Estimates, from a fitted model

Columns: ML-estimated elastic constant C11 [GPa]; ML-estimated bulk modulus K [gigapascals]; ML-estimated formation enthalpy per atom [eV/atom]; ML-estimated highest phonon frequency [cm^-1]; ML-estimated linear thermal expansion coefficient [10⁻⁶ K⁻¹]
Ta0.84W0.16 = 303 209 -0.03 181 6.6
ZnF3 = 65 33.8 -2.06 544 21
NbErV = 127 92 0.00 265 8
Er6Al3GaSn6O27 = 281 178 -2.94 816 7.6
Sn0.11Ni0.89 = 272 183 -0.12 275 13
La0.5Nd0.5 = 49.2 30.6 -0.05 114 10
FeI0.15Cl2.85 = 34.0 17.9 -0.99 395 24
Al0.6Ga0.4 = 106 70 -0.02 310 20
Ca2CdNi5 = 146 96 -0.21 280 15
FeSiRh2 = 287 242 -0.59 300 10
Tb2Zr2O7 = 311 170 -3.84 771 9
Mn4.75Rh0.25Si3 = 249 135 -0.38 446 13
CdCrO2 = 203 133 -1.73 572 10
Ba3TiTa2O9 = 262 150 -3.32 757 10
Cr1.94Bi0.06O3 = 353 226 -2.31 686 7.3
Ca4Y3Ge2N7 = 188 105 -1.29 713 9
Si3As4 = 83 52 -0.12 455 8
cesium trifluorozincate = 81 43.3 -2.86 415 21
Ta0.1Ni0.9 = 310 212 -0.17 283 11
Tl2PdCl6 = 22.3 17.9 -0.85 357 30
Ag0.88In0.12 = 115 97 -0.03 161 20
CeY0.98Gd0.02 = 43.5 30.6 -0.06 155 8
RuSi2 = 315 199 -0.50 488 7.2
CsSrNiCl5 = 32.6 18.4 -2.02 327 28